Task: estimate the ML-r²SCAN and r²SCAN+rVV10 result for C2H2BrN3 in Pbca, orthorhombic.
Answer: static k value 4.11